Estimates, from a fitted model

# ML-estimated average volume per atom [Å³]; ML-estimated enthalpy of formation [eV atom⁻¹]
UCuBr 22.9, -0.75
U4MnP 18.76, -0.33
Sm2SiUS4 22.1, -1.9
Co3U3O [Fd-3m, #227] 15.73, -0.75
URh2Pb 18.79, -0.53
LaThH 24.7, -0.36
Cs2PuBr5 39.0, -2.1
Rb2ThV2O8 17.31, -2.9
Cs2PuF6 20.3, -3.5
U2Ag2PbO8 [C2/m, #12] 14.94, -2.3
U2La2S9 22.4, -1.9
NpH8Nd4Cl2O3 13.77, -1.8
ThPbMoO7 14.55, -2.3
Na2US3 22.9, -1.7
ErThTiCuGe2 20.3, -0.72
Fe2USe2O10 [P21/c, #14] 13.76, -1.8